Machine-learning estimates, not calculations

With surrogate HSE06, we obtain for a complex of Sn on the Hf site and an extra, interstitial C atom in monoclinic HfO2 in P21/c a binding energy associated with Sn_Hf(0) + C_i(+1) → Sn_Hf–C_i(+1) of 0.34 eV.

Calculations on the nearest-neighbour pair of W on the Al sublattice and the Hf_Al substitutional defect in alpha-Al2O3 in R-3c with ML-predicted HSE06 (remark: shallow levels aren't counted) yield a +4/+3 level relative to the VBM of 1.92 eV.